Neural-network predictions for materials that may not exist (not simulated directly).

When Mg6AsPN2 (space group I-42m) is calculated with ML-DFT-HSE06, the predicted VBM–CBM gap is 2.3 eV. When the lead(001)/rutile-type germanium dioxide (100) interface is calculated with ML-r²SCAN+rVV10 (remark: this method failed a lab check), the interfacial cleavage energy is 0.4 J/m2. We ran ML-r²SCANh on NiSnO3 (space group R-3) and found that its formation energy from the elements is -1.6 eV atom⁻¹. We ran ML-DFT-PBEsol on TlNi3PtAu7 (space group P4/mmm) and found that its B0 is 159 GPa.